Learned estimates of DFT results.

Formula, Symmetry, Case, Method, Remark, Result
"Si–Al–Ti–O glass (17.8 at.% Si, 17.4 at.% Al, 1.1 at.% Ti and 63.8 at.% O)", -, -, an ML model of a learned potential, -, density 2.47 g/cm³
ScPd9Al2, P4/mmm, -, ML-r²SCAN, -, plasma frequency 3.95 eV
MnNi3Cu, C2, -, ML-r²SCAN, -, predicted band gap 0.00 eV
NaSr2La10Cu3O21, Cc, -, ML-r²SCAN, -, formation energy -3.03 eV/atom
Zr2MgN, P63/mmc, (0001) surface, ML-r²SCAN, -, surface energy 1.45 J/m2
W3La on top of amorphous Al2O3, -, -, ML-r²SCAN, a learned potential made the glass; this method failed a lab check, effective work function 3.43 eV
scandium orthoniobate, I41md, -, ML-PBEsol+U, -, electronic permittivity 5.72
film of NaBiO3 (0001) (R-3) on SrGeTeO6 (0001) (P312), -, -, ML-r2SCAN+rVV10, this method failed a lab check, work of separation 0.97 J/m²
Tl2Ta4O11, C2/c, F(O), "an ML model of the study of a defect (r2SCAN, against HSE06's band edges, with one trapped carrier's self-interaction removed)", further charges may be stable, "defect's formation energy in mid-gap, under the growth that favours it -0.34 eV"
Hf3ZnC2Bi(1 0 -1), C2/m, -, ML-r²SCAN, -, surface energy 1.13 J/m2
Ta3NbGa2C, Fd-3m, -, ML-r²SCAN, -, plasma frequency 2.15 eV
Nb2Mn3Ga, C2, -, ML-r²SCAN, -, shear modulus 94 GPa